Surrogate-model predictions

ML-estimated HSE06 gives a Fe atom occupying a Zr lattice site adjacent to a Ti atom occupying a Hf lattice site in HfZrO4 (space group Pc, monoclinic) (ordered mixed crystal) (remark: shallow levels aren't counted) a (4-/5-) transition level above the valence band of 5.57 eV.

ML-estimated HSE06 predicts that a S atom occupying an O lattice site adjacent to an Y atom occupying a Ga lattice site in InGaZnO4 (space group P2/m, monoclinic) (ordered mixed crystal) (remark: shallow levels aren't counted) has a (2+/0) transition level above the valence band of 1.25 eV.

ML-estimated HSE06 gives interstitial O next to interstitial vanadium (V, which isn't a vacancy) in monoclinic ZrO2 (space group P21/c) (remark: shallow levels aren't counted) a (+/0) donor level above the valence band of 2.94 eV.

ML-estimated HSE06 gives a N atom occupying an O lattice site adjacent to N at an interstitial site in baddeleyite-type HfO2 (remark: shallow levels aren't counted) a (2-/4-) transition level above the valence band of 4 eV.

estimated HSE06 predicts that an Ag atom occupying a Ga lattice site adjacent to a Mn atom occupying a Ga lattice site in beta-Ga2O3 (remark: shallow levels aren't counted) has a (-/2-) double acceptor level above the valence band of 2.5 eV.

ML-estimated HSE06 predicts that a Sn atom occupying a B lattice site adjacent to a Sr atom occupying a B lattice site in cubic BAs (remark: shallow levels aren't counted) has a (2+/+) double donor level above the valence band of 0.28 eV.

ML-estimated HSE06 predicts that a Sc atom occupying a Ga lattice site adjacent to Cu at an interstitial site in alpha-GaN (remark: shallow levels aren't counted) has a (+/-) transition level above the valence band of 3.08 eV.

ML-predicted HSE06 gives a substitutional Al impurity adjacent to a substitutional Cr impurity in Ge-I (remark: shallow levels aren't counted) a (0/-) acceptor level above the valence band of 0.06 eV.

estimated HSE06 gives Si on the C site adjacent to a Te atom occupying a Si lattice site in 4H-SiC (remark: shallow levels aren't counted) a (+/0) donor level above the valence band of 2.29 eV.

ML-predicted HSE06 gives As on Si's site next to Be on Si's site in α-quartz SiO2 (space group P3221) (remark: shallow levels aren't counted) a (+/0) donor level above the valence band of 1.06 eV.

estimated HSE06 predicts that a B atom occupying a La lattice site adjacent to a Zr atom occupying a La lattice site in A-type La2O3 (remark: shallow levels aren't counted) has a (2-/3-) triple acceptor level above the valence band of 4.85 eV.

surrogate HSE06 predicts that a C atom occupying an As lattice site adjacent to a Ga self-interstitial in zinc-blende GaAs (space group F-43m, cubic) (remark: shallow levels aren't counted) has a (2+/0) transition level above the valence band of 0.61 eV.